Machine-learning estimates for known or invented materials.

Ta(111) contact to 1L BiOI
functional: ML-r2SCAN+rVV10 with HSE06 band edges
remark: this method failed a lab check
electron barrier: -0.7 eV

Cs₂Na₁₂GdZn₂Hg₈ in P3m1
functional: ML-r2SCAN
formation energy: -0.2 eV per atom

glassy In₂As₂₉Se₆₉
functional: ML-r2SCAN with HSE06's shift
remark: a learned potential made the glass; this method failed a lab check
estimated Tauc gap: 1.5 eV

β-Al₀.₇₅In₀.₅Ga₀.₇₅O₃/β-AlIn₀.₅Ga₀.₅O₃ heterojunction, coherently strained to (001)-oriented β-Al₁.₂₅Ga₀.₇₅O₃
functional: an ML model of a dielectric-dependent hybrid+SOC
remark: this method failed a lab check
electron barrier from the first layer into the second: 0.1 eV

CdNiP₂O₇ in P2₁/c, (0 0 1) surface, from the bulk band edges
functional: ML-r2SCAN+U
ionization potential: 8.1 eV

hexagonal Pm₂O₃, neutral vacancy on the promethium sublattice (VPm), Pm-rich
functional: ML-r2SCAN
formation energy: 12.7 eV

CdSiSb2 in I-42d, B on Si's site
functional: ML-r2SCAN+rVV10 with HSE06 band edges
remark: further charges may be stable
transition level above valence band (0/-1): 0.0 eV

Sr₃Sn₅S₁₂ in Immm
functional: ML-HSE06
estimated band gap: 0.4 eV